Surrogate-model predictions.

formula & symmetry & method & average interband ε₂ between 800 and 2500 nm \\
\hline
BaGa$_{2}$RuZn & P4/mmm, tetragonal & ML-r²SCAN & 3 \\